Throughout this document, values are a machine-learned model's estimates of what the named functional would produce, not calculations or measurements. Some random noise has been added.

Here the best-site segregation energy for the As_Ge substitutional defect in the interfacial region of YSi/Ge(110) (remark: an idealized interface) is given by ML-estimated r2SCAN as -1.4 eV.
Entry for Sc occupying one Ge site next to the C_i defect in SiGe (F-43m): ML-estimated HSE06 neutral binding energy (referenced to the two isolated neutral defects, positive if pairing is favoured) = about 2.8 eV.
When substitutional Na on the Ge site directly beside the Na_i defect in SiGe (F-43m) is treated with ML-estimated HSE06, the binding energy (separated minus paired, all defects neutral) is 2.14 eV.
For Hf on the Si sublattice in the first coordination shell of Zn at an interstitial site in SiGe, ordered as zinc blende (the real alloy is random) (remark: all defects neutral), the pairwise binding energy at the ML-estimated HSE06 level of theory is about 2.8 eV.
If ML-estimated HSE06 is used for the first-neighbour pair formed by vanadium substituting for Al and the Co interstitial in AlAs (F-43m), the resulting neutral-pair binding energy is 1.66 eV.
Method: ML-estimated r2SCAN; property: solute segregation energy (energy with the dopant at its preferred interface site less that with it in the semiconductor); structure: the Zn-on-Si substitution sitting between the V3Si film and the Si(110) surface (remark: an idealized interface); value: -2.1 eV.
With exchange and correlation described by ML-estimated r2SCAN+rVV10, the relaxed work of adhesion for a layer of Ta(110) on a substrate of wurtzite-type BeO(11-20) with S at 6.6 atoms per nm² sandwiched between them (remark: this method failed a lab check: a work of adhesion's change between two substrates) is 0.4 J/m2.
With ML-estimated HSE06, the pair dissociation energy (energy needed to split the neutral pair into isolated neutral defects) for the Sr-on-Si substitution next to substitutional As in silicon is about 2.1 eV.
Q: What is the ML-estimated HSE06 incremental binding energy (separate cluster and interstitial minus the combined complex, all neutral) for the complex formed when an interstitial Pd atom joins the AsV complex in Ge? A: 3.0 eV.
Method: ML-estimated r2SCAN; property: bulk-to-interface segregation energy; structure: the Pd interstitial at the interface of Si(001) with an overlayer of Mo3Ga (relaxed from COD 4003990) (remark: an idealized interface); value: -2.3 eV.
With exchange and correlation described by ML-estimated HSE06, the pairwise binding energy for substitutional Br immediately neighbouring an extra Mo atom between lattice sites in germanium (remark: all defects neutral) is 2.4 eV.
Note that the ML-estimated r2SCAN work of separation (relaxed separated slabs minus the joined interface, per unit area, with the impurity on its preferred side) for an interface holding an amount of Mn equivalent to 0.43 ML between Ag(111) and VSi2(11-21) (C40 structure) (remark: not checked against measurements) is 2.0 J/m².
Applied to Ru(0001)/B-ended aluminium diboride-type HfB2(0001) with 0.44 ML of Cl between film and substrate (remark: not checked against measurements), ML-estimated r2SCAN gives the relaxed separation work (lower of the values for leaving the impurity on the film or on the substrate) as 0.5 J/m².
The ML-estimated HSE06 number for the pair binding strength (energy by which the neutral pair lies below its separate neutral constituents) of C occupying one O site in the first coordination shell of F at a site normally held by O in quartz-type GeO2 is 2.8 eV.
With the ML-estimated HSE06 functional, the defect-pair binding energy for the Te vacancy and the Hf-on-Cd substitution in adjacent positions in the CdTe (F-43m) lattice (remark: all defects neutral) works out to 0.62 eV.
